# Predictions of a model fitted to DFT for possibly hypothetical materials (not calculations)

crystal	symmetry	functional	energy of the lowest plasmon mode [eV]
intermetallic CaIr	Pnma, #62	ML-r2SCAN	9.7
intermetallic Sc3RhGa3	C2/m, #12	ML-r2SCAN	14.4
intermetallic Hf5MoZn4	P4/mmm, #123	ML-r2SCAN	16.4
ZrTaS4 (zirconium tantalum sulfide)	P2/m, #10	ML-r2SCAN+rVV10	1.6
Cr12SiGa5	Immm	ML-r2SCAN	18.0
ScIr4Ga3	R-3m	ML-r2SCAN	19.7
intermetallic Sr5Cu2Ag	I4/mcm, #140	ML-r2SCAN	7.3
Y2Si (yttrium silicide)	P-62m, #189	ML-r2SCAN	14.1
intermetallic BaZn6	P6_3/mmc, #194	ML-r2SCAN	10.8
Ni7Te24As3Pd2	Cmcm, #63	ML-r2SCAN+rVV10	18.1
intermetallic Mg11Ni36Sn4Ir3	P-43m, #215	ML-r2SCAN	14.0
intermetallic SrGaAl2	Cmcm, #63	ML-r2SCAN	12.5
BaPd4GeZn2	P4/mmm, #123	ML-r2SCAN	10.9
Tb2AsS	R-3m, #166	ML-r2SCAN	1.4
BaRuRhGe2 (barium ruthenium rhodium germanide)	I-4m2, #119	ML-r2SCAN	12.5
intermetallic Ta2WSn	P2_1/m, #11	ML-r2SCAN	20.4
Ca3MgZn4	P4/mmm	ML-r2SCAN	11.2
HoMnGe	Pnma	ML-r2SCAN	15.7
Y4ZnSb (yttrium zinc antimonide)	C2/c, #15	ML-r2SCAN	13.1
Y2Pd3AgSn4	P-4m2	ML-r2SCAN	12.9
Nb3SiSnMo4	Imm2, #44	ML-r2SCAN	21.3
intermetallic Ti7Cd2Zn2	Imm2, #44	ML-r2SCAN	14.0
GdInAl	C2/m	ML-r2SCAN	13.1
intermetallic PdPt4CuAl2	R-3m, #166	ML-r2SCAN	19.4